Surrogate-model predictions

C222<sub>1</sub> BaNb<sub>2</sub>O<sub>6</sub> (010) grown on Fd-3m Ca<sub>2</sub>Ta<sub>2</sub>O<sub>7</sub> (110) | surrogate r2SCAN+rVV10 | work per unit area to separate the interface into two free surfaces 1.1 J/m^2
R-3m B (10-11) grown on Pnnm OsP<sub>2</sub> (010) | surrogate r2SCAN+rVV10 | work per unit area to separate the interface into two free surfaces 3.7 J/m^2